| Compound | Space group | Case | Theory | Remark | Result |
|---|---|---|---|---|---|
| V$_{2}$MgPt | P2$_{1}$/m | - | ML-r2SCAN meta-GGA | - | elastic constant C$_{13}$ 84 GPa |
| ZnGaPS | P3m1 | - | ML-r2SCAN+rVV10 | - | m* of holes parallel to the (001) plane 0.43 mₑ |
| SnP2S6 | Pmmn | - | ML-r2SCAN+rVV10 and r2SCAN | - | polaron binding energy E$_{pol}$ (electron) 27 meV |
| cubic NaCl(110) with a cubic FeCo(110) overlayer | - | - | ML-r2SCAN+rVV10 with HSE06 band edges | this method failed a lab check | Schottky barrier Φ$_{p}$ 4.53 eV |
| sodium aluminum dioxide | R$\bar{3}$m | - | ML-r2SCAN meta-GGA | - | hole density-of-states effective mass 7.1 mₑ |
| Sm2MnCO6 | P21/c | - | ML-r2SCAN+U | - | elastic constant C$_{33}$ 225 GPa |
| YCrB | P4/nmm | - | ML-r2SCAN+rVV10 | - | ρλ product along the best axis 15.9 ×10⁻¹⁶ Ω m² |
| K$_{3}$Na$_{6}$SnBr$_{11}$ | Immm | - | ML-r2SCAN meta-GGA | - | r2SCAN band gap without spin-orbit coupling 3.55 eV |
| MnPtSeO$_{6}$ | P$\bar{3}$1c | - | ML-r2SCAN+U | - | largest site-resolved magnetic moment 4.2 μ_B |
| CaAgSb2 | P4/nmm | - | ML-r2SCAN+rVV10 | - | reflectivity (450 nm) 30.1 % |
| Y$_{4}$AgBiS$_{8}$ | R3m | - | ML-DD-r2SCANH with spin-orbit coupling | - | E$_{g}$^dir − E$_{g}$ (DD-r2SCANH) 0.073 eV |
| SrNF | C2/m | - | ML-r2SCAN meta-GGA | - | elastic constant C$_{66}$ 33.5 GPa |
| hexagonal CdSe(10$\bar{1}$0)/TiO$_{2}$(101) (I4$_{1}$/amd) heterostructure | - | - | ML-r2SCAN+rVV10 with HSE06 band edges | - | band offset CBM(CdSe) − CBM(TiO$_{2}$) 0.25 eV |
| RbCa$_{4}$Sb$_{3}$O | P$\bar{1}$ | temperature: 300 K | ML-r2SCAN+rVV10 | - | median mean free path of heat-carrying phonons 29.2 nm |
| magnesium difluoride | P4$_{2}$/mnm | (100) slab | ML-r2SCAN meta-GGA | - | estimated E$_{g}$(surface) 7.15 eV |
| La3MnAlS7 | No. 65 | - | ML-r2SCAN meta-GGA | - | hole density-of-states effective mass 4.7 mₑ |